ML-r²SCAN with HSE06 band edges gives Br on O's site in AlAsO4 (P3121) (remark: further charges may be stable) a (0/+) CTL above the VBM of 4.0 eV.
ML-r²SCAN and r²SCAN+rVV10 gives BaAgP (I4₁md) an ε(0) of 21.
ML-DFT (r2SCAN) gives LaTa₄Sn₃ (P4/mmm) a Drude plasma frequency of 3.3 eV.
ML-r²SCAN with HSE06's shift predicts that (Bi₂O₃)₀.₉₂(La₂O₃)₀.₀₈ glass (remark: a learned potential made the glass; this method failed a lab check) has a predicted Eg (Tauc) of 3.0 eV.
ML-r²SCAN+rVV10 with HSE06 band edges gives 1L-MoSi₂N₄/NbN(100) (remark: this method failed a lab check) a φBn of -0.2 eV.
ML-HSE06+SOC gives CdSe0.6875Te0.3125/Hg0.375Cd0.625S0.3125Te0.6875 on CdTe(001) (remark: this method failed a lab check) a hole barrier from the first layer into the second layer of -0.3 eV.
ML-r²SCAN+rVV10 with HSE06 band edges predicts that cubic LaSn₃(110)/monoclinic HfS₃(001) (remark: this method failed a lab check) has a φBn of 0.2 eV.
ML-r²SCAN+rVV10 gives N glass (density 3.464 g/cm³) (remark: a learned potential made the glass) an E of 458 GPa.
ML-DFT (r2SCAN) gives Ti₂AlC deposited on AlGaN₂(0001) a specific interfacial energy of -1.9 J/m^2.
ML-DD-RSH-CAM predicts that Hᵢ in NaAu(IO₃)₄ (P1) (remark: further charges may be stable) has a (0/+) CTL above the VBM of 3.2 eV.
ML-hybrid DFT (HSE06) predicts that the Sr₂Cu(PO₄)₂(201̄) surface (C2/m) (from the bulk band edges) has an ionization potential (IP) of 6.1 eV.
ML-hybrid DFT (HSE06) gives LiScZn₂Ge₂S₆ (P3̄m1) a predicted energy band gap of 1.8 eV.
ML-HSE06+SOC predicts that the junction between AlₓGa₁₋ₓN (x = 0.1875) and ZnO on a (0001) ZnO substrate (remark: this method failed a lab check) has a hole barrier from the first layer into the second layer of -0.1 eV.
ML-r²SCAN with HSE06 band edges gives Mgᵢ in MgBe₇O₈ (P3m1) (in the growth that favours it most) (remark: further charges may be stable) a formation energy with the Fermi level at midgap of 3.6 eV.
ML-r²SCAN+rVV10 with HSE06 band edges gives a rhombohedral Te₄O₉(0001)/rhombohedral RbSmSe₂(0001) heterostructure (remark: 4f levels left out) a hole barrier from the film into the substrate of -3.2 eV.
ML-hybrid DFT (HSE06) gives Ge₂₈Sb₁₆Se₅₆ glass (at.%) (remark: a learned potential made the glass) a predicted Eg excluding tail states of 1.9 eV.